ML-r2SCAN predicts that Te-Y-O glass (cation ratio Te:Y = 72:28) (remark: a learned potential made the glass) has a formation energy of -2.0 eV/atom.
ML-r2SCAN gives Ta-Si-Al-O glass (cation ratio Ta:Si:Al = 37:35:28) (remark: a learned potential made the glass) a formation energy of -3.0 eV/atom.
ML-r2SCAN+D3 predicts that gallium-silicon-selenium-sulfur glass (4 at.% Ga, 4 at.% Si, 24 at.% Se and 68 at.% S) (remark: a learned potential made the glass) has a formation energy of 0.0 eV/atom.
ML-r2SCAN predicts that Si14.3Y13.9Mg10.5Ti3.4O39.9N17.9 glass (remark: a learned potential made the glass) has a formation energy of -2.6 eV/atom.
ML-r2SCAN+D3 gives germanium-silicon-tellurium-selenium glass (24 at.% Ge, 32 at.% Si, 8 at.% Te and 36 at.% Se) (remark: a learned potential made the glass) a formation energy of -0.1 eV/atom.
ML-r2SCAN+D3 gives germanium-arsenic-antimony glass (45 at.% Ge, 51 at.% As and 4 at.% Sb) (remark: a learned potential made the glass) a formation energy of -0.1 eV/atom.
ML-r2SCAN predicts that Si27.3Mg11.7O50N11 glass (remark: a learned potential made the glass) has a formation energy of -2.5 eV/atom.
ML-r2SCAN predicts that amorphous La45Ta32Al23 oxide (remark: a learned potential made the glass) has a formation energy of -3.4 eV/atom.
ML-r2SCAN predicts that Ge26.8Mg10.9O57.9N4.4 glass (remark: a learned potential made the glass) has a formation energy of -2.2 eV/atom.
ML-r2SCAN gives amorphous Si45Ta39Y16 oxide (remark: a learned potential made the glass) a formation energy of -3.1 eV/atom.
ML-r2SCAN gives amorphous Si67Pr26Al7 oxynitride with 10% N (remark: a learned potential made the glass) a formation energy of -2.9 eV/atom.
ML-r2SCAN predicts that Si-Sr-Ta-O glass (cation ratio Si:Sr:Ta = 67:29:4) (remark: a learned potential made the glass) has a formation energy of -3.0 eV/atom.